Nb3ZnSr4O12 (No. 229) by ML-r2SCAN -> intensity reflection coefficient at 650 nm 9.1 %
TlSbAs2S6 (No. 2) by ML-r²SCAN and r²SCAN+rVV10 -> max. polar LO freq. 421 cm⁻¹
Ga2VO4 (No. 15) by ML-r²SCAN+U -> vib. free energy (298 K) 48 meV/atom
CsRb2Cu3Te2 (R-3m) by ML-r²SCAN+rVV10 shifted to the HSE06 gap -> optical absorption edge at 1 μm⁻¹ (direct transitions only) 2.49 eV
CaLa4Sn6As3Rh4 (No. 12) by ML-r2SCAN -> imaginary dielectric function ε_2 (interband only) at 1 eV 23.8
LaMg4Ga6 (P-6m2) by ML-r2SCAN (remark: probably metallic, and in good metals electrons carry most of the heat) -> minimum lattice thermal conductivity 0.659 W/m·K
ZnMn2S4 (No. 227) by ML-r2SCAN -> intensity reflection coefficient at 550 nm 22.1 %
Cu2HgSnSe2O2 (C2) by ML-r²SCAN+rVV10 -> vib. free energy (100 K) 29.1 meV/atom
InSc2CO8 (No. 2) by ML-r2SCAN -> estimated minimum direct band gap with spin-orbit coupling 2.37 eV
Pd2LaAs2 (No. 63) by ML-r2SCAN -> ratio of absorption cross-section to particle volume for a small sphere suspended in water at wavelengths of 700 to 1350 nm 7.05 μm²/μm³
Sc3GdO6 (No. 61) by ML-r2SCAN -> energy by which FM order is favored over the best competing order -1 meV per magnetic atom
Ag2InBi (R3m) by ML-r2SCAN -> imaginary dielectric function ε_2 (interband only) at 0.5 eV 65